Provenance: each value below was estimated by a machine-learned model emulating the named method, and none was calculated or measured. Some random noise has been added.

The ML-HSE06 defect-defect binding energy for the N_Si substitutional defect directly beside Nb at an interstitial site in SiGe, ordered as zinc blende (the real alloy is random) (remark: all defects neutral) is about 2.3 eV.
ML-HSE06 | substitutional O on the Si site and Cd substituting for Si side by side in Si | binding energy (cost of moving the two defects far apart, all species neutral) | 2.4 eV
For reference, the ML-HSE06 pair binding energy (energy of the isolated neutral defects minus that of the neutral pair) for germanium containing a substitutional Hf atom and Li substituting for Ge as nearest neighbours is 2.37 eV.
The predicted total cluster binding energy for a single SnAs2V defect in silicon (remark: all defects neutral), using ML-HSE06, is 4.6 eV.
Estimated total binding energy (energy released on assembling the neutral cluster from isolated neutral defects) for the vacancy-dopant cluster In2As2V in silicon (ML-HSE06): 6.6 eV.
The table lists the ML-HSE06 total binding energy for a single Bi2Be2V defect in silicon (remark: all defects neutral) as about 7.6 eV.
What does ML-HSE06 give for the trapping energy (energy released when the neutral cluster binds one more neutral interstitial) of silicon containing interstitial Al attached to the Ga3V cluster? about 3.8 eV.
Q: What is the ML-HSE06 pair binding energy for a pair of adjacent defects in Si (Fd-3m) comprising the S_i defect and the Co_i defect (remark: all defects neutral)? A: 1.5 eV.
ML-HSE06 pair binding energy (energy of the isolated neutral defects minus that of the neutral pair) for an extra Hf atom between lattice sites in the first coordination shell of a single In atom replacing Ge in SiGe (F-43m): 1.8 eV.
